Surrogate-model predictions

{"formula": "rock-salt MgO", "case": "first-neighbour pair formed by Y occupying one Mg site and substitutional Y on the Mg site", "xc": "ML-HSE06", "remark": "shallow levels aren't counted", "energy of the 0/-1 transition above the valence band top [eV]": 6.41}
{"formula": "zinc-blende GaAs", "case": "one F atom in place of a host As atom and Ba substituting for Ga side by side", "xc": "ML-estimated HSE06", "stabilization energy of the pair in Ba_Ga(-1) + F_As(0) → Ba_Ga–F_As(-1) [eV]": 1.78}
{"formula": "BN", "sg": "F-43m", "case": "single Zr atom replacing B and interstitial Ni side by side", "xc": "surrogate HSE06", "remark": "shallow levels aren't counted", "transition level above valence band (+2/+1) [eV]": 2.02}
{"formula": "La2O3", "sg": "P-3m1", "case": "migration of interstitial Cd, hexagonal, charge +2", "xc": "estimated HSE06", "rate-limiting migration barrier [eV]": 0.57}
{"formula": "4H-SiC", "sg": "P63mc", "case": "Pt_Si-Be_i complex", "xc": "ML-predicted HSE06", "defect-pair binding energy for Pt_Si(-2) + Be_i(0) → Pt_Si–Be_i(-2) [eV]": 2.09}
{"formula": "diamond-cubic Ge", "sg": "Fd-3m, no. 227", "case": "P substitutional paired with a vanadium substitutional", "xc": "surrogate HSE06", "binding energy ((P(Ge)–vanadium(Ge))[0] from P(Ge)[+] + vanadium(Ge)[-], energy cost of separating the pair) [eV]": 0.72}
{"formula": "silicon", "case": "nearest-neighbour pair of C on the Si sublattice and the Cl-on-Si substitution", "xc": "ML-predicted HSE06", "remark": "shallow levels aren't counted", "thermodynamic charge transition level (0/-1) from the valence band [eV]": 1.08}
{"formula": "wurtzite ZnO", "case": "Te_O substitutional defect with substitutional Li on the Zn site as its nearest neighbour", "xc": "ML-predicted HSE06", "reaction energy gain for Li_Zn(0) + Te_O(+2) + 2 h⁺ → Li_Zn–Te_O(+4) [eV]": 3.29}
{"formula": "bulk 2H-WSe2", "case": "1NN complex of Ga occupying one W site with the Nb-on-W substitution", "xc": "estimated HSE06", "remark": "shallow levels aren't counted", "0/-1 ionization level above the VBM [eV]": 0.45}
{"formula": "θ-Al2O3", "sg": "C2/m", "case": "As occupying one Al site next to As at a site normally held by Al", "xc": "ML-HSE06", "binding energy (positive if they attract) (As_Al(-2) + As_Al(0) → As_Al–As_Al(-2)) [eV]": 0.54}
{"formula": "Si2N2O", "sg": "Cmc21", "case": "complex of substitutional O on the N sublattice and a Ta atom occupying a Si site", "xc": "surrogate HSE06", "remark": "shallow levels aren't counted", "0/-2 ionization level above the VBM [eV]": 4.93}
{"formula": "wurtzite BeO", "sg": "P63mc", "case": "Si on the O site beside As on the O site", "xc": "estimated HSE06", "binding energy of the neutral pair [eV]": 2.9}
{"formula": "beta-gallium oxide", "case": "complex formed by a vanadium interstitial and an Al atom occupying a Ga lattice site", "xc": "ML-predicted HSE06", "binding energy of the complex (Fermi energy at the conduction band edge, positive = bound) [eV]": 0.02}
{"formula": "monoclinic HfO2", "sg": "P21/c", "case": "Ba_Hf-Te_O pair", "xc": "surrogate HSE06", "binding energy (positive if they attract) (Ba_Hf(0) + Te_O(+4) → Ba_Hf–Te_O(+4)) [eV]": 3.94}
{"formula": "HfZrO4", "sg": "Pc", "case": "Re on the Zr sublattice and a vacant O site on neighbouring sites, an ordered alloy", "xc": "surrogate HSE06", "binding energy (positive if they attract) (Re_Zr(+3) + v_O(+2) → Re_Zr–v_O(+5)) [eV]": -0.43}
{"formula": "zinc-blende SiGe", "case": "Ru on Si's site next to interstitial N, an ordered alloy", "xc": "ML-estimated HSE06", "binding energy (positive if they attract) (Ru_Si(0) + N_i(0) → Ru_Si–N_i(0)) [eV]": 1.02}